Estimates from a network trained on simulations for real and hypothetical materials.

An O(Te) center in rhombohedral PbSnTe2 (R3m) was studied in ML-HSE06 (remark: further charges may be stable), where its acceptor ionization energy (1−/0) equals 0.46 eV.
Within ML-HSE06, a Si(La) center in triclinic La4Si3O12 (P1) (remark: further charges may be stable) is found to have an acceptor ionization energy (1−/0) of 4.53 eV.
A Pd(P) center in hexagonal CaB18Te2P5 (P-6) was studied in ML-HSE06 (remark: further charges may be stable), where its acceptor ionization energy (1−/0) equals 1.08 eV.
A V(Ca) center in triclinic CaTi4Sn3O12 (P-1) was studied in ML-r²SCAN with HSE06 band edges (remark: further charges may be stable), where its acceptor ionization energy (1−/0) equals 0.27 eV.
Within ML-r²SCAN with HSE06 band edges, Sb on Te's site in Mg3TeO6 (R-3) (remark: further charges may be stable) is found to have an acceptor ionization energy (1−/0) of 1.43 eV.
A W(Ta) center in tetragonal strontium gallium tantalate (Sr2GaTaO6) (I4/m) was studied in ML-HSE06 (remark: further charges may be stable), where its acceptor ionization energy (1−/0) equals 4.35 eV.
An O(N) center in tetragonal ZnBeGe2N4 (I-4) was studied in ML-DD-RSH-CAM (remark: further charges may be stable), where its acceptor ionization energy (1−/0) equals 4.02 eV.
O vacancy in Mg7Hg8SnO16 (C2/m) was studied in ML-DD-RSH-CAM (remark: further charges may be stable), where its acceptor ionization energy (1−/0) equals 2.13 eV.
An In(O) center in orthorhombic K2ZrAs2O6 (Cmmm) was studied in ML-HSE06 (remark: further charges may be stable), where its acceptor ionization energy (1−/0) equals 2.86 eV.
A Li(Hg) center in orthorhombic Cu2HgSiSe2S2 (Fmm2) was studied in ML-r²SCAN with HSE06 band edges (remark: further charges may be stable), where its acceptor ionization energy (1−/0) equals 0.04 eV.
Ag vacancy in Ag2MgSiTe2S2 (C2) was studied in ML-r²SCAN+rVV10 with HSE06 band edges (remark: further charges may be stable), where its acceptor ionization energy (1−/0) equals 0.13 eV.
A Sn(Sb) center in cubic NdNiSb (F-43m) was studied in ML-r²SCAN with HSE06 band edges (remark: further charges may be stable; 4f levels left out), where its acceptor ionization energy (1−/0) equals 0.01 eV.
Within ML-r²SCAN with HSE06 band edges, a P(Si) center in triclinic lanthanum disilicate (La2Si2O7) (P-1) (remark: further charges may be stable) is found to have an acceptor ionization energy (1−/0) of 5.09 eV.
Within ML-HSE06, a Te(Fe) center in triclinic Fe2Te2P2S2O17 (P-1) (remark: further charges may be stable) is found to have an acceptor ionization energy (1−/0) of 2.70 eV.
Within ML-HSE06, a V(Te) center in tetragonal Mg2TeSe (I-42d) (remark: further charges may be stable) is found to have an acceptor ionization energy (1−/0) of 3.12 eV.
A V(Ag) center in monoclinic Ag7NbS6 (Pc) was studied in ML-r²SCAN with HSE06 band edges (remark: further charges may be stable), where its acceptor ionization energy (1−/0) equals 0.05 eV.
Within ML-HSE06, Si on N's site in Al11O15N (P1) (remark: further charges may be stable) is found to have an acceptor ionization energy (1−/0) of 5.00 eV.
Within ML-r²SCAN with HSE06 band edges, Ti on Al's site in Al2SiO5 (P-1) (remark: further charges may be stable) is found to have an acceptor ionization energy (1−/0) of 6.28 eV.
An O(As) center in monoclinic Sr2ZnSn2As6 (C2/c) was studied in ML-DD-RSH-CAM (remark: further charges may be stable), where its acceptor ionization energy (1−/0) equals 0.42 eV.
A Pb(Hf) center in triclinic Hf26O49Se3 (P1) was studied in ML-HSE06 (remark: further charges may be stable), where its acceptor ionization energy (1−/0) equals 1.08 eV.
Within ML-r²SCAN+rVV10 with HSE06 band edges, a Nb(W) center in rhombohedral tungsten disulfide (WS2) (R3m) (remark: further charges may be stable) is found to have an acceptor ionization energy (1−/0) of 0.07 eV.
Within ML-HSE06, a Mg(Pd) center in orthorhombic Sr2MgPdO5 (Cmc2_1) (remark: further charges may be stable) is found to have an acceptor ionization energy (1−/0) of 0.49 eV.
A V(Te) center in orthorhombic CaAl2Te4 (Cccm) was studied in ML-DD-RSH-CAM (remark: further charges may be stable), where its acceptor ionization energy (1−/0) equals 2.05 eV.
Within ML-HSE06, a V(As) center in monoclinic Zn2Si2As3P (C2) (remark: further charges may be stable) is found to have an acceptor ionization energy (1−/0) of 0.78 eV.